Surrogate-model predictions (not first-principles results):

Ga7ZnMg2 in P-4m2
functional: ML-r2SCAN meta-GGA
imaginary dielectric function ε2 (interband only) at 3 eV: 20.4

Eu3TaAs6W2F3 in R3m
functional: ML-r2SCAN meta-GGA
maximum on-site magnetic moment: 6.9 Bohr magnetons

RbSnF5 in P4/mmm
functional: ML-r2SCAN meta-GGA
estimated band gap including spin-orbit coupling: 5.57 eV

FeCr3Si2 in Pmc21
functional: ML-r2SCAN meta-GGA
(ρλ)_max (worst transport axis): 65 ×10⁻¹⁶ Ω m²